Machine-learning estimates, not calculations

KSmS2(0001)/WS2(0001) stack by ML-predicted r2SCAN+rVV10 → work of separation 0.24 J/m²
perovskite CaSnO3(010)/MgSe(100) stack by ML-predicted r2SCAN+rVV10 → work of separation 1.62 J/m²
AlInP2(112) [zincblende (110)]/InGaO3(0001) stack by ML-predicted r2SCAN+rVV10 → work of separation 1.76 J/m²
ZrSe2(0001)/BaO2(001) stack by ML-predicted r2SCAN+rVV10 → work of separation 0.41 J/m²